Estimates from a network trained on simulations for possibly hypothetical materials (not simulated directly):

[ML-DFT-r2SCAN] Al3AgZn2 [R-3m]: Young's modulus = 77 GPa
[ML-DFT-r2SCAN] GaPdPtLa [R3m]: Young's modulus = 90 GPa